Machine-learning estimates for real and hypothetical materials (not calculations)

OsB2 on Ge(110) | ML-r2SCAN with HSE06 band edges (remark: this method failed a lab check) | barrier height ΦBn 0.52 eV
β-Ga2O3(001) with a NbRh overlayer | ML-r2SCAN with HSE06 band edges (remark: this method failed a lab check) | barrier height ΦBn 0.09 eV
diamond(110) with an YB2 overlayer | ML-r2SCAN with HSE06 band edges (remark: this method failed a lab check) | barrier height ΦBn 4.18 eV
AlN(10-10) with a Tb overlayer | ML-r2SCAN with HSE06 band edges (remark: this method failed a lab check; 4f levels left out) | barrier height ΦBn 2.28 eV
Pd3P on InGaAs2(110) | ML-r2SCAN with HSE06 band edges (remark: this method failed a lab check) | barrier height ΦBn 0.02 eV
AlN(000-1) with a NbAl3 overlayer | ML-r2SCAN with HSE06 band edges (remark: this method failed a lab check) | barrier height ΦBn 1.71 eV
Ga2AsP(001) with an Ag3Sn overlayer | ML-r2SCAN with HSE06 band edges (remark: this method failed a lab check) | barrier height ΦBn 1.27 eV
CdTe(001) with a VAu2 overlayer | ML-r2SCAN with HSE06 band edges (remark: this method failed a lab check) | barrier height ΦBn 0.44 eV
BeAu on H-terminated diamond(111) | ML-r2SCAN with HSE06 band edges (remark: this method failed a lab check) | barrier height ΦBn 4.89 eV
AlGaSb2(001) with a VNi3 overlayer | ML-r2SCAN with HSE06 band edges (remark: this method failed a lab check) | barrier height ΦBn 0.53 eV
HfW2 on BAs(110) | ML-r2SCAN with HSE06 band edges (remark: this method failed a lab check) | barrier height ΦBn 1.24 eV
Ti3SiC2 on InAs(110) | ML-r2SCAN with HSE06 band edges (remark: this method failed a lab check) | barrier height ΦBn -0.56 eV
ZnO(000-1) with a LaIr5 overlayer | ML-r2SCAN with HSE06 band edges (remark: this method failed a lab check) | barrier height ΦBn 0.09 eV
6H-SiC(0001) with a ScCu2Ga overlayer | ML-r2SCAN with HSE06 band edges (remark: this method failed a lab check) | barrier height ΦBn 1.03 eV
ZrBi on diamond(111) | ML-r2SCAN with HSE06 band edges (remark: this method failed a lab check) | barrier height ΦBn 4.02 eV
Si(111) with a ScPd overlayer, with S segregated at the interface | ML-r2SCAN with HSE06 band edges (remark: this method failed a lab check) | barrier height ΦBn 0.33 eV
GaSb(001) with a VRh3 overlayer | ML-r2SCAN with HSE06 band edges (remark: this method failed a lab check) | barrier height ΦBn 0.50 eV
VRh on InGaAs2(001) | ML-r2SCAN with HSE06 band edges (remark: this method failed a lab check) | barrier height ΦBn -0.02 eV
6H-SiC(000-1) with an AgZn overlayer | ML-r2SCAN with HSE06 band edges (remark: this method failed a lab check) | barrier height ΦBn 2.59 eV
β-Ga2O3(001) with a Zr5Si3 overlayer | ML-r2SCAN with HSE06 band edges (remark: this method failed a lab check) | barrier height ΦBn -0.04 eV
MoAl5 on SiGe(110) | ML-r2SCAN with HSE06 band edges (remark: this method failed a lab check) | barrier height ΦBn 0.67 eV
AlN(000-1) with a ZrIr2 overlayer | ML-r2SCAN with HSE06 band edges (remark: this method failed a lab check) | barrier height ΦBn 1.74 eV
ZnTe(001) with a HfSn overlayer | ML-r2SCAN with HSE06 band edges (remark: this method failed a lab check) | barrier height ΦBn 1.08 eV
AlSb(001) with a VSn2 overlayer | ML-r2SCAN with HSE06 band edges (remark: this method failed a lab check) | barrier height ΦBn 1.08 eV
β-Ga2O3(100) with a Hf3Si2 overlayer | ML-r2SCAN with HSE06 band edges (remark: this method failed a lab check) | barrier height ΦBn 0.11 eV
Si(110) with an ErSb overlayer | ML-r2SCAN with HSE06 band edges (remark: this method failed a lab check; 4f levels left out) | barrier height ΦBn 0.57 eV
N-terminated diamond(001) with a TiAl2 overlayer | ML-r2SCAN with HSE06 band edges (remark: this method failed a lab check) | barrier height ΦBn 3.30 eV
F-terminated diamond(111) with an ErPt2 overlayer | ML-r2SCAN with HSE06 band edges (remark: this method failed a lab check; 4f levels left out) | barrier height ΦBn 0.48 eV
PdH on GaN(0001) | ML-r2SCAN with HSE06 band edges (remark: this method failed a lab check) | barrier height ΦBn 1.60 eV
PdSn3 on Ge(001) | ML-r2SCAN with HSE06 band edges (remark: this method failed a lab check) | barrier height ΦBn 0.64 eV
β-Ga2O3(001) with a MnSb overlayer | ML-r2SCAN with HSE06 band edges (remark: this method failed a lab check) | barrier height ΦBn 0.76 eV
Ga2AsP(001) with a MoNi3 overlayer | ML-r2SCAN with HSE06 band edges (remark: this method failed a lab check) | barrier height ΦBn 1.13 eV